A fitted model's guesses for possibly hypothetical materials (not calculations).

[ML-r2SCAN+rVV10 and r2SCAN] Li3CaScBiSbAt3 (space group Imm2): largest harvesting figure = 0.34 GPa
[ML-r2SCAN+rVV10 and r2SCAN] Co2Ni3P6S20 (space group C2, No. 5): largest harvesting figure = 0.24 GPa